Formula; Symmetry; Theory; Bulk modulus [GPa]
Zn₃Cu₆As₄Te₁₂; P1; ML-r2SCAN+rVV10; 53